Calculated results with some random noise added

{"formula": "Y2O3", "case": "Ge atom at an interstitial site with charge 0, bixbyite", "xc": "approximate HSE06", "migration barrier (in all three dimensions) [eV]": 0.39}
{"formula": "β-Ga2O3", "sg": "C2/m", "case": "nearest-neighbour pair of a single H interstitial and one N atom in place of a host O atom", "xc": "approximate HSE06", "binding energy evaluated at mid-gap [eV]": 1.23}
{"formula": "h-BN", "sg": "P63/mmc", "case": "first-neighbour pair formed by a single B vacancy and the Si_B substitutional defect", "xc": "approximate HSE06", "depth of the -1/-2 level below the CBM [eV]": 1.81}
{"formula": "α-Al2O3", "case": "C on the O site next to a Ga_Al substitution", "xc": "approximate HSE06", "binding energy for C_O(-1) + Ga_Al(0) → C_O–Ga_Al(-1) [eV]": 0.79}
{"formula": "baddeleyite (ZrO2)", "case": "Sc occupying one Zr site in the first coordination shell of Nb at a site normally held by Zr", "xc": "approximate HSE06", "equilibrium binding energy at the conduction band's bottom [eV]": -0.09}
{"formula": "HfO2", "sg": "Pca21", "case": "In on Hf's site", "xc": "approximate HSE06", "0/-1 level relative to the VBM [eV]": 1.06}
{"formula": "wurtzite GaN", "case": "nearest-neighbor pair of a Mn_Ga substitution and an Al_Ga substitution", "xc": "approximate HSE06", "binding energy of the pair in charge state +2 [eV]": -0.11}
{"formula": "molybdenite (MoS2)", "sg": "P63/mmc", "case": "first-neighbour pair formed by an interstitial H atom and a single W atom replacing Mo", "xc": "approximate HSE06", "E_B (neutral) [eV]": 0.46}